# Approximate values from a learned model for real and hypothetical materials (not calculations)

ML-HSE06 with spin–orbit coupling run on In0.3125Al0.375Ga0.3125Sb/Hg0.6875Mg0.3125Se on InAs(001) (remark: this method failed a lab check) finished: conduction-band edge of Hg₀.₆₈₇₅Mg₀.₃₁₂₅Se above that of In₀.₃₁₂₅Al₀.₃₇₅Ga₀.₃₁₂₅Sb = -1.3 eV
ML-r²SCAN+U on a learned potential's paths run on trigonal CrLaO₆Te (#163), La vacancy hopping, ion charge: 3, path: the easiest finished: E_m = 3.2 eV
ML-r2SCAN run on triclinic GaMg₃Zn (#1) finished: ω_p = 5.4 eV
ML-HSE06 run on bytízite (Cu₃SbSe₃), Br substitutional on Se (remark: further charges may be stable) finished: E(0/−) - E_VBM = 1.1 eV
ML-r2SCAN run on hexagonal AcCSi(10-13) (#194) finished: vacuum work function = 2.7 eV
ML-r²SCAN+rVV10 run on amorphous Si₀.₇₇Zr₀.₁₈Pb₀.₀₅O₁.₉₅ (remark: a learned potential made the glass) finished: elastic modulus = 64 GPa
ML-r2SCAN run on trigonal Pd₉Pt₈Si₉Y₁₂ (#143) finished: B_0 = 127 GPa
ML-LDA run on tetragonal BaGaOPt(112) (#129) finished: surface energy γ = 0.8 J/m^2